A fitted model's guesses.

| Formula | Symmetry | System | Theory | Remark | Trap level E<sub>t</sub> − E<sub>v</sub> (1-/0) [eV] |
|---|---|---|---|---|---|
| MgV<sub>4</sub>NiO<sub>12</sub> | P-1, #2 | vanadium self-interstitial | ML-r²SCAN with HSE06 band edges | further charges may be stable | 3.20 |